ML estimates for real and hypothetical materials (not simulated directly)

[ML-DFT-r2SCAN] CaCTeS5 [Pbca, no. 61]: speed of sound (longitudinal) = 3.77 km/s